{"compound": "Zn4NiO5", "space_group": "No. 160", "method": "ML-r²SCAN+U", "remark": "without LO-TO splitting", "highest-frequency Γ mode without LO–TO splitting [cm-1]": 582}
{"compound": "Nd6SnGe2O15", "space_group": "No. 69", "method": "ML-r²SCANh", "remark": "without LO-TO splitting", "highest-frequency Γ mode without LO–TO splitting [cm-1]": 803}
{"compound": "Sr3Mg2Ag2As4", "space_group": "No. 164", "method": "ML-r2SCAN meta-GGA", "remark": "without LO-TO splitting", "highest-frequency Γ mode without LO–TO splitting [cm-1]": 261}
{"compound": "TlAg2AsS4", "space_group": "I-42m", "method": "ML-r²SCAN+rVV10", "remark": "without LO-TO splitting", "highest-frequency Γ mode without LO–TO splitting [cm-1]": 383}
{"compound": "IrRu7", "space_group": "No. 187", "method": "ML-r2SCAN meta-GGA", "remark": "without LO-TO splitting", "highest-frequency Γ mode without LO–TO splitting [cm-1]": 250}
{"compound": "calcium molybdenum oxide", "space_group": "No. 60", "method": "ML-r2SCAN meta-GGA", "remark": "without LO-TO splitting", "highest-frequency Γ mode without LO–TO splitting [cm-1]": 928}
{"compound": "SrPd2Sn2", "space_group": "I4/mmm", "method": "ML-r2SCAN meta-GGA", "remark": "without LO-TO splitting", "highest-frequency Γ mode without LO–TO splitting [cm-1]": 167}
{"compound": "Al4Si3CO14", "space_group": "No. 18", "method": "ML-r2SCAN meta-GGA", "remark": "without LO-TO splitting", "highest-frequency Γ mode without LO–TO splitting [cm-1]": 1394}
{"compound": "RbTiOF3", "space_group": "No. 147", "method": "ML-r²SCANh", "remark": "without LO-TO splitting", "highest-frequency Γ mode without LO–TO splitting [cm-1]": 827}
{"compound": "AgSnF5·H2O", "space_group": "Pc", "method": "ML-r²SCAN+rVV10", "remark": "without LO-TO splitting", "highest-frequency Γ mode without LO–TO splitting [cm-1]": 3534}
{"compound": "MnTiO3", "space_group": "P63cm", "method": "ML-r²SCAN+U", "remark": "without LO-TO splitting", "highest-frequency Γ mode without LO–TO splitting [cm-1]": 761}
{"compound": "Co2GeTi", "space_group": "Fm-3m", "method": "ML-r2SCAN meta-GGA", "remark": "without LO-TO splitting", "highest-frequency Γ mode without LO–TO splitting [cm-1]": 262}